# A fitted model's guesses for materials that may not exist (not simulated directly)

ML-r2SCAN run on NbFeB3 (space group Cmcm) finished: mean linear CTE at room temperature = 6.2 10⁻⁶/K
ML-r2SCAN+rVV10 run on triclinic NbWSe4 (space group P-1, No. 2) finished: compression modulus = 46.7 GPa
ML-r2SCAN with HSE06's shift run on amorphous Sb19Te58Se23 (remark: a learned potential made the glass; this method failed a lab check) finished: predicted Tauc-plot optical bandgap = 0.63 eV
ML-r2SCAN run on trigonal AgSn2Te3 (space group P-3m1, No. 164) finished: predicted energy gap = 0.00 eV
ML-r2SCAN+rVV10 run on monoclinic TlZr2S4 (space group P21/m, No. 11) finished: compression modulus = 40.1 GPa
ML-HSE06 run on monoclinic Y5P4Se (space group C2/m, No. 12) finished: predicted energy gap = 0.00 eV
ML-r2SCAN run on amorphous SiO2/HfO2 with an oxide layer of 75% La and 25% Sc (remark: a learned potential made the glass; this method failed a lab check; the HfO2 is largely crystalline) finished: gate threshold voltage shift = -0.540 V
ML-r2SCAN run on monoclinic Ca5C2N6 (space group C2/c, No. 15) finished: ε(0) = 14.1